Approximate values from a learned model for possibly hypothetical materials (not simulated directly).

When CuLu on amorphous Al2O3 is calculated with ML-r²SCAN (remark: a learned potential made the glass), the work of separation W$_{sep}$ without relaxation is 3.31 J m-2. When the HfO$_2$/CrHf interface is calculated with ML-r²SCAN (remark: a learned potential made the glass), the work of separation W$_{sep}$ without relaxation is 3.68 J m-2. When GaPt on amorphous SiO2 is calculated with ML-r²SCAN (remark: a learned potential made the glass), the work of separation W$_{sep}$ without relaxation is 0.18 J m-2. We ran ML-r²SCAN on the Al$_2$O$_3$/largely disordered TaW interface, with 4.5 O/nm² at the interface (remark: a learned potential made the glass) and found that its work of separation W$_{sep}$ without relaxation is 2.22 J m-2. When the Al$_2$O$_3$/MnRu interface is calculated with ML-r²SCAN (remark: a learned potential made the glass), the work of separation W$_{sep}$ without relaxation is 1.65 J m-2. We ran ML-r²SCAN on the ZrO$_2$/W$_3$Sn interface, with 2 O/nm² at the interface (remark: a learned potential made the glass) and found that its work of separation W$_{sep}$ without relaxation is 1.96 J m-2. When the ZrO$_2$/largely disordered TiZr interface is calculated with ML-r²SCAN (remark: a learned potential made the glass), the work of separation W$_{sep}$ without relaxation is 4.76 J m-2. When the SiO$_2$/MgHf interface is calculated with ML-r²SCAN (remark: a learned potential made the glass), the work of separation W$_{sep}$ without relaxation is 1.45 J m-2. We ran ML-r²SCAN on the ZrO$_2$/Mg$_3$Hf interface (remark: a learned potential made the glass) and found that its work of separation W$_{sep}$ without relaxation is 2.12 J m-2. When Y3Pt on amorphous HfO2 is calculated with ML-r²SCAN (remark: a learned potential made the glass), the work of separation W$_{sep}$ without relaxation is 3.58 J m-2. We ran ML-r²SCAN on the SiO$_2$/LaMg interface (remark: a learned potential made the glass) and found that its work of separation W$_{sep}$ without relaxation is 2.40 J m-2. We ran ML-r²SCAN on the HfO$_2$/Bi$_3$Ir interface, with 7 O/nm² at the interface (remark: a learned potential made the glass) and found that its work of separation W$_{sep}$ without relaxation is 2.07 J m-2. We ran ML-r²SCAN on the HfSiO$_4$/crystalline Cu interface (remark: a learned potential made the glass) and found that its work of separation W$_{sep}$ without relaxation is 0.44 J m-2. When LaSi on amorphous ZrO2 with 7 O/nm² between them is calculated with ML-r²SCAN (remark: a learned potential made the glass), the work of separation W$_{sep}$ without relaxation is 3.37 J m-2. We ran ML-r²SCAN on the Al$_2$O$_3$/largely disordered Pb$_3$Ti interface (remark: a learned potential made the glass) and found that its work of separation W$_{sep}$ without relaxation is 0.69 J m-2. When the HfO$_2$/TaMo interface is calculated with ML-r²SCAN (remark: a learned potential made the glass), the work of separation W$_{sep}$ without relaxation is 3.02 J m-2.